{"formula": "Al0.75Ga0.25P0.8125Sb0.1875/In0.5Ga0.5As0.625P0.375, strained to Ge (110)", "xc": "ML-HSE06 with spin–orbit coupling", "remark": "this method failed a lab check", "electron barrier from the first layer into the second [eV]": -0.14}